Neural-network predictions for materials that may not exist (not simulated directly)

crystal; space group; case; functional; remark; result
layered hexagonal MgMoN2; -; Nb(Mo) center; ML-HSE06; further charges may be stable; ε(0/-) − Ev 0.01 eV
Zr3Pt2CuInSn2; Imm2; (010) face; ML-r2SCAN; -; ionization potential (IP) 4.02 eV
YSc5Al4; P4/mmm; (111) surface; ML-r2SCAN; -; γ_surf 1.35 J m-2
Cs3Y(PO4)2; P21; interstitial H, in the growth that favours it most; ML-r2SCAN with HSE06 band edges; further charges may be stable; formation energy with the Fermi level at midgap 1.10 eV
amorphous As60Ta38La2 oxide; -; -; ML-HSE06; a learned potential made the glass; estimated bandgap with tail states 4.54 eV
Rb2SrNiF6; Fm-3m; -; ML-r2SCAN+U; -; effective mass of holes 18.4 mₑ
NbAl12Fe5Ni6Rh3; C2/m; -; ML-r2SCAN; -; bulk modulus 168 GPa
LiZnP(110)/Er2O2Se(0001) heterojunction; -; -; ML-r2SCAN+rVV10 with HSE06 band edges; 4f levels left out; Ev(LiZnP) - Ev(Er2O2Se) 0.88 eV
β-(AlxGa1−x)2O3 (x = 0.25)/β-Al0.5In0.25Ga1.25O3 interface (substrate: β-Al0.25Ga1.75O3(010)); -; -; an ML model of a dielectric-dependent hybrid with spin–orbit coupling; this method failed a lab check; Ev(β-Al0.5Ga1.5O3) - Ev(β-Al0.5In0.25Ga1.25O3) -0.04 eV
Ti5Au2Al; I4/mmm; (001) surface; an ML model of the study of adsorption in HSE06 (starting from r2SCAN+rVV10's structures); -; E_ads(O) from HSE06 -2.93 eV
Re3Si; Pm-3n; (211) face; ML-r2SCAN; -; electron work function 4.74 eV
AlxGa1−xN (x = 0.5625)/AlxIn1−xN (x = 0.4375) interface (substrate: GaN(0001)); -; -; ML-HSE06 with spin–orbit coupling; this method failed a lab check; Ev(Al0.5625Ga0.4375N) - Ev(Al0.4375In0.5625N) -0.61 eV
TiMo(PO4)3; Cc; (011) face; ML-r2SCAN; -; ionization potential (IP) 7.30 eV
Ta12C7N; R3; -; ML-r2SCAN; -; estimated band gap Eg 0.00 eV
Ag4MoO5; I-4; -; ML-PBEsol+U; -; static εr 10.3
graphite–monolayer BiOBr interface; -; -; ML-r2SCAN+rVV10; -; unrelaxed W_sep 0.26 J m-2